Machine-learning estimates for possibly hypothetical materials (not simulated directly)

With ML-r²SCAN+rVV10, we obtain for the (100) surface of SrCO3 (Pmmn) an ionization potential (IP) of 5.72 eV. Calculations on the Ca4TeO3(20-1) surface (#11) with ML-r²SCAN+rVV10 yield an ionization potential (IP) of 3.85 eV. With ML-r²SCAN+U+rVV10, we obtain for the (310) surface of CuFeO2 (I213) an ionization potential (IP) of 5.35 eV. Calculations on the CaAl3N3(101) surface (#1) with ML-r2SCAN yield an ionization potential (IP) of 3.32 eV. Calculations on the CdAl2SiP4(102) surface (#121) with ML-r2SCAN yield an ionization potential (IP) of 5.78 eV. With ML-r²SCAN+rVV10, we obtain for the Na2Mg3In2Bi4Se13(110) surface (#6) an ionization potential (IP) of 5.52 eV. Calculations on the MgZn2BeS4(103) surface (#121) with ML-r2SCAN yield an ionization potential (IP) of 6.43 eV. Calculations on the lithium phosphate monobasic(001) surface (#14) with ML-r2SCAN yield an ionization potential (IP) of 7.77 eV. Calculations on the lithium iron nitride(010) surface (#51) with ML-r2SCAN yield an ionization potential (IP) of 2.82 eV. With ML-r²SCAN+D4, we obtain for the Zn5In2S8(130) surface (#5) an ionization potential (IP) of 6.28 eV. With ML-r2SCAN, we obtain for the Ba2HfO4(001) surface (#138) an ionization potential (IP) of 3.80 eV. Calculations on the Rb13Ag2P5(112) surface (#62) with ML-r²SCAN+rVV10 yield an ionization potential (IP) of 1.71 eV. With ML-r2SCAN, we obtain for the ScZr2N3F2(201) surface (#127) an ionization potential (IP) of 4.90 eV. With ML-r²SCAN+U+rVV10, we obtain for the (100) surface of Ca2Ni17Pb6O31 (C222) an ionization potential (IP) of 5.37 eV. Calculations on the Y3Bi5O12(100) surface (#217) with ML-r2SCAN yield an ionization potential (IP) of 4.82 eV. Calculations on the Gd8Sb7TaO24(211) surface (#2) with ML-r2SCAN yield an ionization potential (IP) of 4.14 eV.